# Values estimated by a neural network for real and hypothetical materials

[ML-r²SCAN+rVV10 with HSE06 band edges] ordered GaAs0.5P0.5 in R3m, C substituting for As (C_{As}), in the growth regime where the defect forms most readily (remark: further charges may be stable): formation energy with the Fermi level at midgap = 1.1 eV
[an ML model of the study of a defect (r²SCAN, against HSE06's band edges)] C3H8N2O6Zn in P2_12_12_1, O-site vacancy (V_{O}) (remark: further charges may be stable): mid-gap defect formation energy in the most favourable chemical-potential limit = 1.9 eV
[ML-r²SCAN with HSE06 band edges] MgBeSn2P4 in I-4, Ni substituting for Sn (Ni_{Sn}), in the growth regime where the defect forms most readily (remark: further charges may be stable): formation energy with the Fermi level at midgap = 2.3 eV
[an ML model of the study of a defect (r²SCAN, against HSE06's band edges)] ZnBe3Te4 in I-42m, B at an interstitial site (B_{i}) (remark: further charges may be stable): mid-gap defect formation energy in the most favourable chemical-potential limit = 4.2 eV
[ML-r²SCAN with HSE06 band edges] Mg2V2O7 in P2_1/c, Se substituting for O (Se_{O}), in the growth regime where the defect forms most readily (remark: further charges may be stable): formation energy with the Fermi level at midgap = 2.5 eV
[an ML model of the study of a defect (r²SCAN+rVV10, against HSE06's band edges)] OsAs4 in P2_1/c, H at an interstitial site (H_{i}) (remark: further charges may be stable): mid-gap defect formation energy in the most favourable chemical-potential limit = 1.3 eV
[ML-r²SCAN with HSE06 band edges] Si3N4 in Fd-3m, Si-site vacancy (V_{Si}), in the growth regime where the defect forms most readily (remark: further charges may be stable): formation energy with the Fermi level at midgap = 7.9 eV
[ML-r²SCAN+rVV10 with HSE06 band edges] CdGaSbS in R3m, Li substituting for Cd (Li_{Cd}), in the growth regime where the defect forms most readily (remark: further charges may be stable): formation energy with the Fermi level at midgap = 0.3 eV
[an ML model of the study of a defect (r²SCAN, against HSE06's band edges)] Zn2Li2AsP3 in C2, interstitial Ru (remark: further charges may be stable): mid-gap defect formation energy in the most favourable chemical-potential limit = 3.4 eV
[an ML model of the study of a defect (r²SCAN, against HSE06's band edges)] SiC in F-43m, Ni substituting for Si (Ni_{Si}) (remark: further charges may be stable): mid-gap defect formation energy in the most favourable chemical-potential limit = 4.2 eV
[ML-r²SCAN with HSE06 band edges] CsP2AtO8 in C2/m, Sb on O's site, in the growth that favours it most (remark: further charges may be stable): formation energy with the Fermi level at midgap = 5.6 eV
[an ML model of the study of a defect (r²SCAN, against HSE06's band edges)] ordered AgAlSe1.5S0.5 in C2, Ni substituting for Al (Ni_{Al}) (remark: further charges may be stable): mid-gap defect formation energy in the most favourable chemical-potential limit = 0.7 eV
[ML-r²SCAN+rVV10 with HSE06 band edges] CsDyS4 in P4/nbm, interstitial O, in the growth that favours it most (remark: further charges may be stable): formation energy with the Fermi level at midgap = 1.7 eV
[ML-r²SCAN+rVV10 with HSE06 band edges] CaZnPb2Se4 in Cm, H at an interstitial site (H_{i}), in the growth regime where the defect forms most readily (remark: further charges may be stable): formation energy with the Fermi level at midgap = 1.4 eV
[ML-r²SCAN+rVV10 with HSE06 band edges] ordered CuIn0.5Al0.5Te2 in I-4, P substituting for Te (P_{Te}), in the growth regime where the defect forms most readily (remark: further charges may be stable): formation energy with the Fermi level at midgap = 0.5 eV
[ML-r²SCAN with HSE06 band edges] Ca3In2P4 in Fdd2, In on P's site, in the growth that favours it most (remark: further charges may be stable): formation energy with the Fermi level at midgap = 2.1 eV
[ML-r²SCAN+rVV10 with HSE06 band edges] GaAsSe3 in C2/m, Ge substituting for As (Ge_{As}), in the growth regime where the defect forms most readily (remark: further charges may be stable): formation energy with the Fermi level at midgap = 0.5 eV
[ML-r²SCAN+rVV10 with HSE06 band edges] CaBeSe2 in Cm, Ca-site vacancy (V_{Ca}), in the growth regime where the defect forms most readily (remark: further charges may be stable): formation energy with the Fermi level at midgap = 0.0 eV
[an ML model of the study of a defect (r²SCAN, against HSE06's band edges)] Sc2O3 in Ia-3, Ag at an interstitial site (Ag_{i}) (remark: further charges may be stable): mid-gap defect formation energy in the most favourable chemical-potential limit = 4.4 eV
[ML-r²SCAN with HSE06 band edges] CaZr2TeO8 in Cmmm, Co at an interstitial site (Co_{i}), in the growth regime where the defect forms most readily (remark: further charges may be stable): formation energy with the Fermi level at midgap = 0.9 eV
[ML-r²SCAN+rVV10 with HSE06 band edges] Al2MoO6 in Imm2, Co substituting for Mo (Co_{Mo}), in the growth regime where the defect forms most readily (remark: further charges may be stable): formation energy with the Fermi level at midgap = 3.9 eV
[an ML model of the study of a defect (r²SCAN+rVV10, against HSE06's band edges)] ordered In0.125Ga0.875Sb in F-43m, Au at an interstitial site (Au_{i}) (remark: further charges may be stable): mid-gap defect formation energy in the most favourable chemical-potential limit = 1.5 eV
[an ML model of the study of a defect (r²SCAN, against HSE06's band edges)] HgTaO3 in I4122, V on Hg's site (remark: further charges may be stable): mid-gap defect formation energy in the most favourable chemical-potential limit = 1.5 eV
[ML-r²SCAN with HSE06 band edges] ZnSc10O16 in R3m, Zn-site vacancy (V_{Zn}), in the growth regime where the defect forms most readily (remark: further charges may be stable): formation energy with the Fermi level at midgap = 1.4 eV